Estimated by a model fitted to DFT

formula  system  method  remark  result
α-alumina  Hf substitutional on Al paired with an interstitial Co atom  ML-predicted HSE06  shallow levels aren't counted  acceptor ionization energy (0/−) 6.98 eV
wurtzite aluminum nitride  Lu substitutional on Al paired with a vacant Al site  ML-HSE06  shallow levels aren't counted  ε(+/0) − Ev 0.91 eV